an ML model of the study of a defect (r2SCAN+rVV10, against HSE06's band edges) gives sodium in an interstitial position (Naᵢ) in GaB₃As₄ [I4̄2m] (remark: further charges may be stable) a defect's formation energy in mid-gap, under the growth that favours it of 3.51 eV.

ML-HSE06+SOC gives the Al₀.₈₇₅Ga₀.₁₂₅As₀.₈₇₅Sb₀.₁₂₅/Hg₀.₅₆₂₅Mg₀.₄₃₇₅S interface grown on InAs₀.₂₅P₀.₇₅(110) (remark: this method failed a lab check) an electron barrier from the first layer into the second of -1.00 eV.